ML-r2SCAN with HSE06 band edges gives Sn at the P position (SnP) in monoclinic RhSbP [P21/c] (in the growth limit that most favours this defect) (remark: further charges may be stable) a formation energy in the -1 charge state with the Fermi level at the valence band maximum of 1.1 eV. ML-r2SCAN+rVV10 predicts that monoclinic WThS4 [P2/m] has a bulk resistivity times mean free path along the axis where the product is largest of 285 ×10⁻¹⁶ Ω m². ML-r2SCAN gives tetragonal PtRhMg2 [P4/mmm] a luminous transmittance of a 10 nm thick film of 28 %. ML-DD-RSH-CAM predicts that Ga at the Hf position (GaHf) in monoclinic SnHfSi2O7 [C2] (remark: further charges may be stable) has an E_CBM - E(+1/0) of 3.9 eV. ML-r2SCAN predicts that tetragonal MoCu23Sr8O32 [I-4m2] has a ρ of 6.1 g/cm³. ML-HSE06 predicts that cubic Sn2Ga8S7O [P-43m] has a birefringence magnitude of 0.01. ML-r2SCAN shifted to the HSE06 gap gives tetragonal CaNa2H4 [I4/mmm] an estimated optical absorption onset relative to E_g of 0.36 eV. ML-DD-r2SCANH with spin-orbit coupling gives monoclinic Hg3ZnMg8Se8S4 [Cc] a DD-r²SCANH direct–fundamental gap difference E_g,dir − E_g of 0.00 eV.